Estimates, from a fitted model

So the ML-estimated formation enthalpy of Pd$_4$NiSr is -0.33 eV/atom.
If I recall correctly, HfSiS$_4$ has an ML-estimated total thermal conductivity of 1.16 W/mK.
Nominal ML-estimated band gap of SrScCuS$_{2.97}$Se$_{0.03}$: 1.8 eV
Inset: SnZrO$_4$; ML-estimated formation enthalpy per atom = -2.89 eV/atom.